Crystal & Space group & Functional & Result \\
\hline
Hf$_{4}$Co$_{4}$Si$_{7}$ & I4/mmm & ML-r2SCAN & average phonon frequency ⟨ω⟩ 252 cm-1 \\
Ba$_{2}$Cu$_{2}$AtSbO & I4mm & ML-r²SCAN and r²SCAN+rVV10 & refractive index 3.03 \\
Sr3Cr6Os2O22 & P-4 & ML-HSE06 & refractive index 2.17 \\
Ca$_{6}$Hf$_{3}$TeS$_{14}$ & I4/mmm & ML-r²SCAN+rVV10 & effective mass of holes in the c direction 3.1 m0 \\
Na4CdSi2S7 & Cc & ML-r2SCAN & estimated E$_{g}$ (direct) 3.51 eV \\
LuFeO$_{2}$F$_{2}$ & P2$_{1}$/m & ML-r²SCAN shifted to the HSE06 gap & birefringence Δn at 589 nm 0.174 \\
Mg$_{3}$Al$_{2}$Se$_{6}$ & R3 & ML-r²SCAN+rVV10 shifted to the HSE06 gap & theoretical maximum power conversion efficiency of a 0.5 μm thick solar cell from direct absorption 1.3 % \\
BaZn$_{6}$Ge$_{4}$ & P4$_{2}$/mnm & ML-r2SCAN & reflectance (λ = 650 nm) 59.2 % \\